Predictions of a model fitted to DFT for materials that may not exist

With ML-r2SCAN+U and PBEsol+U, we obtain for monoclinic La₄Ti₅Si₄O₂₂ (space group No. 12) an electronic permittivity of 5.15. With ML-r2SCAN with HSE06 band edges, we obtain for YRh2 on H-terminated diamond(001) (remark: this method failed a lab check) an electron barrier of 3.27 eV. With ML-HSE06, we obtain for monoclinic Lu₃O₄ (space group No. 14) a predicted band gap of 1.37 eV. Calculations on cubic ordered La₂Ge₀.₂₅Si₀.₇₅Te (space group No. 216) with ML-HSE06 yield a predicted band gap of 0.00 eV. With ML-r2SCAN+rVV10 with HSE06 band edges, we obtain for the hexagonal TiB₂(0001)/monoclinic ScAl₃N₄(010) [wurtzite (11-20)] interface (remark: this method failed a lab check) an electron barrier of 1.80 eV. With ML-r2SCAN, we obtain for monoclinic TaMo₂Ni₉ (space group No. 12) an energy of formation of -0.10 eV per atom. Calculations on orthorhombic KNaO (space group No. 19) with ML-r2SCANh yield an electronic permittivity of 2.75. With ML-r2SCAN, we obtain for trigonal TaZn₃ (space group No. 164) a resistivity at 300 K of 16.2 μΩ cm. Calculations on the (01-12) surface of AmS3 (space group P31) with ML-rev-vdW-DF2 yield a work function of 5.30 eV. With ML-r2SCAN+rVV10, we obtain for a-Al₀.₉₂Si₀.₀₈OxNy (N/(N+O) = 0.3) (remark: a learned potential made the glass) a formation energy of -2.58 eV/atom. Calculations on paired B-on-Hg and Hg-on-B antisites in trigonal Hf₃Hg₄B₄ (space group No. 164) (charge: 0) with ML-r2SCAN yield an energy to exchange two nearby atoms of 3.47 eV. Calculations on Ni on Cu's site in Cu2AlBS4 (space group I-4) with ML-DD-RSH-CAM (remark: further charges may be stable) yield a transition level above valence band (+1/0) of 1.60 eV. With ML-r2SCAN+rVV10, we obtain for amorphous Co68Al27Ge5 oxide (remark: a learned potential made the glass) a formation energy of -2.13 eV/atom. Calculations on tetragonal Nb₂Si₃As (space group No. 129) with ML-r2SCAN+rVV10 yield a bulk modulus of 169 GPa. Calculations on orthorhombic Ga₅As₃Se₃ (space group No. 25) with ML-r2SCAN+rVV10 yield a mean lattice thermal conductivity with one isotope of each element at 300 K by the Boltzmann equation in r2SCAN of 10.2 W/(m K). Calculations on the Ti impurity in Ta at T = 700 K with ML-r2SCAN yield a free energy of segregation to grain boundaries of -0.40 eV. With ML-r2SCAN+rVV10 with HSE06 band edges, we obtain for iodine replacing tellurium in trigonal ordered Cd₀.₅Zn₀.₅Te (space group No. 156) (in the growth regime where the defect forms most readily) (remark: further charges may be stable) a formation energy with Fermi level in mid gap of 0.42 eV. Calculations on rhombohedral Hf₅Sn₂C₃(0001) (space group No. 166) with an ML model of the study of adsorption in HSE06 (starting from r2SCAN's structures) yield an adsorption energy of Cl by HSE06 of -3.17 eV. Calculations on an indium-on-tellurium antisite defect in tetragonal InGaTe₅ (space group No. 82) with ML-DD-RSH-CAM (remark: further charges may be stable) yield a transition level above valence band (0/-1) of 0.91 eV. Calculations on a-Si₀.₇₂Ta₀.₂₈O₂.₁₄ with an ML model of a learned potential yield a density of 3.54 g/cm³. With ML-r2SCAN+rVV10, we obtain for TlInAsAuSe6 (space group P2/c) a hole mass of 0.87 m_e. Calculations on orthorhombic SiS₂(010) grown on trigonal La₂O₂Se(01-11) with ML-r2SCAN+rVV10 with HSE06 band edges yield a valence offset (film less substrate) of -1.99 eV. Calculations on RhSi on AlGaSb2(001) with ML-r2SCAN yield an interface energy of 0.84 J/m². Calculations on rhombohedral YBiAl₂O₆ (space group No. 146) with ML-r2SCAN yield a hole mass of 2.65 m_e.